Estimates, from a fitted model

For each compound: ML-estimated cell parameter a [nm]; ML-estimated formation enthalpy [eV per atom]; ML-estimated volume per atom [Å³/atom]; ML-estimated thermal conductivity κ [W/(m K)]; ML-estimated bulk modulus [GPa]
EuAl₃Zn₂O₈ [#224] is 0.775, -3.02, 10.88, 5.5, 170
NbNiSi [#189] is 0.6162, -0.69, 13.51, 10, 202
Ag₆Fe₂Se₄SO₁₆ [#203] is 1.097, -0.95, 13.84, 0.78, 63
Eu₂Co₁₂P₇ [#174] is 0.903, -0.73, 12.51, 3.0, 169
YNi₄Bi₂ [#136] is 0.797, -0.35, 17.02, 8, 113
CaBPt₂ [#180] is 0.641, -0.77, 15.90, 11, 150
BaNi₄Sn [#191] is 0.5757, -0.28, 16.95, 10, 96
GdTlO₂ [#166] is 0.3698, -2.56, 17.49, 1.7, 83